These calculated values have been blurred a little, so none is exact

ordered Hf0.5Zr0.5O2 (Pc), H interstitial defect adjacent to substitutional C on the O site (H_i–C_O), chemically ordered alloy / approximate HSE (remark: the host may rearrange around C_O(+4)) / Eb (C_O[4+] + H_i[1+] → (C_O–H_i)[5+], > 0 is attractive) -0.33 eV
4H-SiC (P63mc), interstitial H next to interstitial N / approximate HSE (remark: N_i can rearrange into a lower defect) / Eb (H_i[1+] + N_i[0] → (H_i–N_i)[1+], > 0 is attractive) 2.11 eV
periclase (magnesium oxide), vacant Mg site adjacent to substitutional Sc on the Mg site (Va_Mg–Sc_Mg) / approximate HSE / Eb (Sc_Mg[1+] + Va_Mg[1−] → (Sc_Mg–Va_Mg)[0], > 0 is attractive) 0.82 eV
IGZO (P2/m), substitutional Sn on the Ga site adjacent to substitutional F on the O site (Sn_Ga–F_O), chemically ordered alloy / approximate HSE / Eb (F_O[1+] + Sn_Ga[1+] → (F_O–Sn_Ga)[2+], > 0 is attractive) -0.6 eV
tetragonal strontium titanate (I4/mcm), vacant O site adjacent to substitutional F on the O site (Va_O–F_O) / approximate HSE (remark: sensitive to the host's soft mode; the perfect host can distort, which the reference lacks) / Eb (F_O[1+] + Va_O[2+] → (F_O–Va_O)[3+], > 0 is attractive) -0.26 eV
o-hafnium oxide (Pca2_1), H interstitial defect adjacent to substitutional C on the O site (H_i–C_O) / approximate HSE / Eb (C_O[2−] + H_i[1+] → (C_O–H_i)[1−], > 0 is attractive) 1.53 eV
zinc-blende ZnS (F-43m), Cl on S's site next to a vacancy of S / approximate HSE (remark: the host may rearrange around Cl_S–v_S(0)) / Eb (neutral pair from neutral constituents, > 0 is attractive) 0.76 eV
2H-WSe2 (P63/mmc), vacancy of W next to a vacancy of W / approximate HSE / Eb (Va_W[1−] + Va_W[1−] → (Va_W–Va_W)[2−], > 0 is attractive) 2.08 eV